{"compound": "FePtGe2", "space_group": "Pmc2_1, no. 26", "method": "ML-r2SCAN", "bulk modulus [GPa]": 129}
{"compound": "strontium digallide", "space_group": "P-3m1, no. 164", "method": "ML-r2SCAN+rVV10", "bulk modulus [GPa]": 47}
{"compound": "glassy (SiO2)0.561(Y2O3)0.237(Al2O3)0.201", "method": "ML-r2SCAN+rVV10", "remark": "a learned potential made the glass", "formation energy [eV/atom]": -3.3}
{"compound": "CuH17C17N4", "space_group": "P2_1/c, no. 14", "method": "ML-r2SCAN+rVV10", "hole mass [m_e]": 8}
{"compound": "interface of Ba0.5Pb0.5Hf0.25Sn0.75O3 with KTaO3, pseudomorphic on Sr0.5Pb0.5Sn0.75Ti0.25O3(001)", "method": "an ML model of a dielectric-dependent hybrid+SOC", "remark": "this method failed a lab check", "electron barrier from the first layer into the second [eV]": -0.8}
{"compound": "Ag2MgP2S6", "space_group": "C2/c, no. 15", "method": "ML-r2SCAN", "mean electron mass [m_e]": 0.4}
{"compound": "MgTiNi2Bi2", "space_group": "I-42d, no. 122", "system": "Mg-on-Ti antisite defect, under the most favorable growth conditions for the defect", "method": "ML-r2SCAN+rVV10 with HSE06 band edges", "remark": "further charges may be stable", "formation energy with Fermi level in mid gap [eV]": 0.2}
{"compound": "In0.25Ga0.75As0.1875Sb0.8125/In0.25Al0.75As on AlAs0.4375Sb0.5625(110)", "method": "ML-HSE06+SOC", "remark": "this method failed a lab check", "hole barrier from the first layer into the second [eV]": 1.1}
{"compound": "interface of BaTiO3 with NaTa0.25Sb0.75O3, pseudomorphic on Ba0.5Pb0.5TiO3(001)", "method": "an ML model of a dielectric-dependent hybrid+SOC", "remark": "this method failed a lab check", "electron barrier from the first layer into the second [eV]": -0.2}
{"compound": "interface of β-(Al0.375Ga0.625)2O3 with β-Al0.75In0.25GaO3, pseudomorphic on β-Al0.25Ga1.75O3(010)", "method": "an ML model of a dielectric-dependent hybrid+SOC", "remark": "this method failed a lab check", "hole barrier from the first layer into the second [eV]": 0.0}
{"compound": "TmNiGa2", "space_group": "Cmcm, no. 63", "method": "ML-r2SCAN", "plasma frequency [eV]": 4.3}
{"compound": "Pt3IrO6", "space_group": "I2_13, no. 199", "system": "at T = 300 K", "method": "ML-r2SCAN", "isotopically pure lattice thermal conductivity [W/(m K)]": 28}
{"compound": "amorphous S63Ti37 oxide", "method": "ML-r2SCAN+rVV10", "remark": "a learned potential made the glass", "density [g/cm³]": 3.2}
{"compound": "Gd2IrTe", "space_group": "Cmcm", "system": "(001) surface", "method": "ML-r2SCAN", "work function [eV]": 3.5}
{"compound": "Si2Se", "space_group": "Cmcm", "method": "ML-PBEsol", "shear modulus [GPa]": 24}
{"compound": "yttrium", "space_group": "P6_3/mmc, no. 194", "system": "Co in dilute solid solution", "method": "ML-r2SCAN", "heat of solution from its element [eV]": 1.0}